| formula | method | remark | threshold voltage shift [V] |
|---|---|---|---|
| amorphous SiO2/HfO2 with an oxide layer of 75% W and 25% Sn | ML-DFT-r2SCAN | a learned potential made the glass; this method failed a lab check; the HfO2 is largely crystalline | -0.245 |
| stack with a mixed oxide of aluminum (75%) and lead (25%) between amorphous SiO₂ and amorphous HfO₂ | ML-DFT-r2SCAN | a learned potential made the glass; this method failed a lab check; the HfO2 is largely crystalline | -0.209 |
| stack with a mixed oxide of neodymium (75%) and tin (25%) between amorphous SiO₂ and amorphous HfO₂ | ML-DFT-r2SCAN | a learned potential made the glass; this method failed a lab check; the HfO2 is largely crystalline | -0.462 |
| stack with a mixed oxide of gallium (75%) and neodymium (25%) between amorphous SiO₂ and amorphous HfO₂ | ML-DFT-r2SCAN | a learned potential made the glass; this method failed a lab check; the HfO2 is largely crystalline | -0.122 |
| stack with a mixed oxide of lanthanum (75%) and cesium (25%) between amorphous SiO₂ and amorphous HfO₂ | ML-DFT-r2SCAN | a learned potential made the glass; this method failed a lab check; the HfO2 is largely crystalline | -0.960 |
| amorphous SiO2/HfO2 with an oxide layer of 75% C and 25% Ge | ML-DFT-r2SCAN | a learned potential made the glass; this method failed a lab check; the HfO2 is largely crystalline | -0.465 |
| stack with a mixed oxide of samarium (75%) and vanadium (25%) between amorphous SiO₂ and amorphous HfO₂ | ML-DFT-r2SCAN | a learned potential made the glass; this method failed a lab check; the HfO2 is largely crystalline | -0.378 |
| stack with a mixed oxide of zirconium (75%) and vanadium (25%) between amorphous SiO₂ and amorphous HfO₂ | ML-DFT-r2SCAN | a learned potential made the glass; this method failed a lab check; the HfO2 is largely crystalline | -0.144 |